Neural-network predictions

Compound; Space group; System; Theory; Remark; Result
O3SeZn; Pnma; Zn_i diffusion, ion charge: 2, path: the easiest; ML-HSE06 on a learned potential's paths; -; migration energy barrier 0.43 eV
Pm-3m TlCl(110) on Cmc21 BaZnF4(010); -; -; ML-r²SCAN+rVV10; this method failed a lab check; interfacial work of separation 0.43 J/m²
amorphous Al54Si43P3 oxide; -; -; ML-r²SCAN; a learned potential made the glass; total dielectric constant (electronic + ionic) 5.83
Nb3N4; Fd-3m; -; ML-r²SCAN; -; bulk modulus K 295 GPa